crystal; method; remark; unrelaxed work of separation [J/m²]
MnTi electrode on a-HfSiO4; ML-DFT (r2SCAN); a learned potential made the glass; 2.53